Estimates for ideal, clean interfaces

Calculations on a film of B2 TbZn (110) on tetragonal Ca4As2O (001) with ML-r²SCAN+rVV10 (remark: this method failed a lab check: work of separation) yield a work of separation of 1.15 J m⁻². Calculations on B-terminated rhenium diboride-structured ReB2 (0001) covered by AgMg (110) with ML-r²SCAN+rVV10 (remark: this method has passed no lab check, and failed one on pairs that react) yield a work of separation of 1.8 J m⁻². Calculations on a film of orthorhombic Te2SO7 (010) on cubic CaTe (100) with ML-r²SCAN+rVV10 yield a work of separation of 0.25 J m⁻². With ML-r²SCAN+rVV10, we obtain for a film of rhombohedral BaTiF6 (10-10) on B1 LuN (100) a work of separation of 0.8 J m⁻².